The ML-estimated highest Γ-point phonon frequency of Y₃Sc₅O₁₂ is on the order of 692 cm-1.
In the case of Mo₃Br₈, the room-temperature ML-estimated direct gap is 2.56 eV.
As for SmTl₂Ga₂, its ML-estimated atomic volume is 22.2 Å³.
The tabulated ML-estimated dielectric constant ε_∞ of Ca₃YbCr₆FeO₁₅ is 5.1.
ML-estimated band gap of Tl₂FeGeTe₄ is 0.31 eV at RT.
ErBe₁₃'s ML-estimated polycrystalline bulk modulus is 110 gigapascals.
Ga₅Cr sample notes — ML-estimated bulk modulus should be 83 GPa.
Er₂P₇Ir₁₂ is associated with an ML-estimated characteristic Debye temperature of 340 K.